Properties predicted by machine learning for possibly hypothetical materials (not first-principles results)

When In0.125Ga0.875As/Al0.875Ga0.125As0.875P0.125 on InP(001) is calculated with ML-HSE06 + spin-orbit coupling (remark: this method failed a lab check), the E<sub>c</sub>(Al<sub>0.875</sub>Ga<sub>0.125</sub>As<sub>0.875</sub>P<sub>0.125</sub>) - E<sub>c</sub>(In<sub>0.125</sub>Ga<sub>0.875</sub>As) is 0.46 eV.
When the In<sub>0.1875</sub>Al<sub>0.0625</sub>Ga<sub>0.75</sub>N/In<sub>0.125</sub>Al<sub>0.75</sub>Ga<sub>0.125</sub>N heterojunction, coherently strained to (10−10)-oriented GaN is calculated with ML-HSE06 + spin-orbit coupling (remark: this method failed a lab check), the E<sub>c</sub>(In<sub>0.125</sub>Al<sub>0.75</sub>Ga<sub>0.125</sub>N) - E<sub>c</sub>(In<sub>0.1875</sub>Al<sub>0.0625</sub>Ga<sub>0.75</sub>N) is 0.80 eV.
We ran ML-r2SCAN on BaCuRhAu<sub>9</sub>N<sub>6</sub> (space group No. 164) and found that its room-temperature resistivity is 55 μΩ-cm.
We ran ML-r2SCAN+rVV10 on the IrSi(010) (MnP structure)–Tl(0001) interface (remark: this method failed a lab check) and found that its separation work is 1.74 J m⁻².